Estimated by a model fitted to DFT

formula  symmetry  case  method  migration barrier [eV]
InGaAs2  -  +3 state of the interstitial Ti atom, ordered zinc-blende  estimated r2SCAN  1.19
HfO2  P21/c  vanadium migration by the interstitial mechanism, monoclinic, charge 0  surrogate r2SCAN meta-GGA  2.59
ZnO  -  C atom at an interstitial site carrying total charge -2, wurtzite  surrogate r2SCAN  1.47
tetragonal ZrO2  -  Pd_int carrying total charge 0  estimated HSE06  1.29